| Compound | Space group | System | Method | Remark | Result |
|---|---|---|---|---|---|
| Pb4SnTe5 | R-3m, #166 | - | ML-r2SCAN+rVV10 | - | magnetic moment 0.000 μB per atom |
| C15H16Br2O5 | P21, #4 | - | ML-DFT-r2SCAN | - | non-SOC r2SCAN band gap 3.53 eV |
| HfNi2Si2/Si (110) interface, with Al segregated at the interface | - | - | ML-r2SCAN with HSE06 band edges | this method failed a lab check | p-type Schottky barrier height 0.59 eV |
| Y5Pt2S12 | C2/m, #12 | - | ML-DFT-r2SCAN | - | F_vib including zero-point energy at 298 K -7 meV per atom |
| La4Se7S | P1 | at 300 K | ML-r2SCAN+rVV10 | - | phononic thermal diffusivity 1.17 mm²/s |
| MnTe2O6 | C2/m, #12 | - | ML-r2SCAN+U and HSE06 | - | ionic dielectric constant 11.6 |
| V4Zn3Pt | Pmmm | - | ML-DFT-r2SCAN | - | estimated Eg (with SOC) 0.00 eV |
| AlIrS | Pmn21, #31 | - | ML-DFT-r2SCAN | - | piezoelectric stress coefficient e33 maximized over crystal orientation 0.38 C m⁻² |